* Ni3Si deposited on c-BN(001): ML-r2SCAN meta-GGA interface energy 4.1 J/m^2
* Hf-terminated SrHfO3(010)/Hf(0001) interface: ML-r2SCAN+rVV10 with HSE06 band edges n-type barrier height 1.5 eV
* amorphous Si50La30Al20 oxide: an ML model of a learned potential mass density 3.7 g/cc
* EuCaGeB5O12 (space group Cc): ML-r2SCAN meta-GGA m_h* 13 mₑ
* (02-21)-oriented YCuLa surface (space group R3): ML-r2SCAN meta-GGA surface formation energy 1.0 J/m^2
* Ag2Cu3Zn12Y13 (space group P-1): ML-r2SCAN meta-GGA intraband plasma frequency 2.3 eV
* germanium phosphide (space group C2/m), Si replacing P (Si_P): ML-DD-RSH-CAM (remark: further charges may be stable) acceptor ionization energy (−/0) 0.1 eV
* PbRb6Br8 (space group Ibam): ML-r2SCAN+rVV10 (remark: without LO-TO splitting) highest-frequency Γ mode without LO–TO splitting 134 cm-1